Machine-learning estimates, not calculations

Q: What does ML-r²SCAN+rVV10 give for C2/m Sr2Ru3O10(100) covered by I-4 Ni3P(110)?
A: The work of separation W_sep is 1.3 J/m^2.